Predictions of a model fitted to DFT for real and hypothetical materials.

Within an ML model of an optimally tuned hybrid with spin-orbit coupling, CsBaSb in P4/nmm, No. 129 is found to have a predicted E_gap of 1.85 eV.

Ti_W in Na3Ag3W2O6F6 in R-3, No. 148 was studied in ML-HSE06 (remark: further charges may be stable), where its E(0/-) - E_VBM equals 0.99 eV.

the HfNi2Ga/O-terminated diamond (001) interface was studied in ML-r2SCAN with HSE06 band edges (remark: this method failed a lab check), where its n-type barrier height equals 3.11 eV.

Ca7Eu2Ag2Rh5 in P-31m was studied in ML-r²SCAN, where its formation energy equals -0.33 eV atom⁻¹.

Na2Zr(OH)6 (2L) was studied in ML-r2SCAN+rVV10 (remark: this method failed a lab check), where its work of separation equals 0.453 J/m^2.

Within ML-r2SCAN+rVV10 with HSE06 band edges, a Re (10-10) contact to 1L-SnO (remark: this method failed a lab check) is found to have an n-type barrier height of 1.77 eV.

a TaTe4 (100)/GaF3 (01-12) stack was studied in ML-r2SCAN+rVV10 (remark: this method failed a lab check), where its work of separation equals 0.30 J/m^2.

Within ML-r2SCAN+U and HSE06, ZnMnFe(AsO4)2 in P-1, No. 2 is found to have an optical permittivity ε_opt of 3.46.

Zn2Fe(AsO4)2 in P-1, No. 2 was studied in ML-r2SCAN+U and HSE06, where its optical permittivity ε_opt equals 3.23.

AgBS2 in P-1, No. 2 was studied in ML-r2SCAN+rVV10, where its elastic shear modulus equals 8.6 GPa.

hafnium titanate in I4_1md, No. 109 was studied in ML-r²SCAN, where its static dielectric constant κ equals 128.

Neutral V_Cl in C22H28Cd2Cl2N4O6 in P-1, No. 2 (under chlorine-rich conditions) was studied in ML-r2SCAN+rVV10, where its defect formation enthalpy ΔHf equals 3.26 eV.

Within ML-r2SCAN+rVV10, MgAl2I8 in C2/m, No. 12 is found to have a formation energy of -0.87 eV atom⁻¹.

amorphous Pb–Ge–Se (3 at.% Pb, 57 at.% Ge and 40 at.% Se) was studied in ML-r2SCAN+rVV10 (remark: a learned potential made the glass), where its modulus of elasticity equals 39.0 GPa.

Bi5Rh2O12 in C2/m, No. 12 was studied in ML-r²SCAN, where its intraband plasma frequency equals 1.23 eV.

The (001) surface of Cu6Zn2Al in C2/m, No. 12 was studied in ML-RPBE, where its energy of adsorption of CO (GGA-RPBE) equals -0.35 eV.